orthorhombic OsCo$_{5}$ (Amm2) by ML-DFT (r2SCAN) (remark: probably metallic, and in good metals electrons carry most of the heat) -> κ$_{L}$,min 1.25 W/(m K)
monoclinic RhCu$_{2}$O$_{2}$F (P2$_{1}$/m) by ML-r2SCAN+U -> κ$_{L}$,min 0.88 W/(m K)
AgIn3P2O2 (P-4m2) by ML-r2SCAN+rVV10 -> κ$_{L}$,min 0.610 W/(m K)
KBaSbS4 (P21/m) by ML-r2SCAN+rVV10 -> κ$_{L}$,min 0.379 W/(m K)
triclinic NaOF (P-1) by ML-DFT (r2SCAN) -> κ$_{L}$,min 1.01 W/(m K)
tetragonal ScCs$_{2}$H$_{4}$ (I4/mmm) by ML-r2SCAN+U+rVV10 -> κ$_{L}$,min 0.486 W/(m K)
Cs4SrSn3Se9 (R3) by ML-r2SCAN+rVV10 -> κ$_{L}$,min 0.287 W/(m K)
orthorhombic Zn$_{5}$Mg$_{7}$La (Imm2) by ML-DFT (r2SCAN) (remark: probably metallic, and in good metals electrons carry most of the heat) -> κ$_{L}$,min 0.87 W/(m K)
MnAu6Al2 (P-62m) by ML-DFT (r2SCAN) (remark: probably metallic, and in good metals electrons carry most of the heat) -> κ$_{L}$,min 0.526 W/(m K)
Ti3NiIr2Sn2Ga (I4mm) by ML-DFT (r2SCAN) (remark: probably metallic, and in good metals electrons carry most of the heat) -> κ$_{L}$,min 0.89 W/(m K)
tetragonal Au$_{5}$AgMg$_{4}$ (P4/mmm) by ML-DFT (r2SCAN) (remark: probably metallic, and in good metals electrons carry most of the heat) -> κ$_{L}$,min 0.544 W/(m K)
V5Mn3 (P4/mmm) by ML-DFT (r2SCAN) (remark: probably metallic, and in good metals electrons carry most of the heat) -> κ$_{L}$,min 1.28 W/(m K)
tetragonal Sn$_{2}$Ag$_{4}$Mn$_{3}$Y$_{7}$La$_{2}$ (P4/mmm) by ML-DFT (r2SCAN) (remark: probably metallic, and in good metals electrons carry most of the heat) -> κ$_{L}$,min 0.523 W/(m K)
orthorhombic Zn$_{2}$Rh$_{3}$Mn (Cmmm) by ML-DFT (r2SCAN) (remark: probably metallic, and in good metals electrons carry most of the heat) -> κ$_{L}$,min 1.11 W/(m K)
monoclinic Cd$_{2}$Ag$_{3}$Ca$_{2}$ (C2/m) by ML-DFT (r2SCAN) (remark: probably metallic, and in good metals electrons carry most of the heat) -> κ$_{L}$,min 0.458 W/(m K)
tetragonal Co$_{4}$VSi$_{5}$ (P4/mmm) by ML-DFT (r2SCAN) (remark: probably metallic, and in good metals electrons carry most of the heat) -> κ$_{L}$,min 1.83 W/(m K)
orthorhombic Ti$_{8}$FeTe$_{6}$ (Pmmn) by ML-DFT (r2SCAN) (remark: probably metallic, and in good metals electrons carry most of the heat) -> κ$_{L}$,min 0.623 W/(m K)
tetragonal In$_{2}$ZnHf$_{9}$ (P4/mmm) by ML-DFT (r2SCAN) (remark: probably metallic, and in good metals electrons carry most of the heat) -> κ$_{L}$,min 0.605 W/(m K)
monoclinic Zn$_{4}$Cu$_{2}$La$_{3}$ (C2/m) by ML-DFT (r2SCAN) (remark: probably metallic, and in good metals electrons carry most of the heat) -> κ$_{L}$,min 0.467 W/(m K)
hexagonal BiPdGd (P-62m) by ML-DFT (r2SCAN) (remark: probably metallic, and in good metals electrons carry most of the heat) -> κ$_{L}$,min 0.478 W/(m K)
triclinic Se$_{10}$H$_{7}$F$_{2}$N$_{3}$O (P-1) by ML-r2SCAN+rVV10 -> κ$_{L}$,min 0.463 W/(m K)
orthorhombic Zn$_{6}$TaSb (Pmm2) by ML-DFT (r2SCAN) (remark: probably metallic, and in good metals electrons carry most of the heat) -> κ$_{L}$,min 0.755 W/(m K)
cubic AgCu$_{4}$Er (F-43m) by ML-DFT (r2SCAN) (remark: probably metallic, and in good metals electrons carry most of the heat) -> κ$_{L}$,min 0.794 W/(m K)
tetragonal Y$_{4}$I$_{2}$BiSe (P4mm) by ML-DFT (r2SCAN) (remark: probably metallic, and in good metals electrons carry most of the heat) -> κ$_{L}$,min 0.418 W/(m K)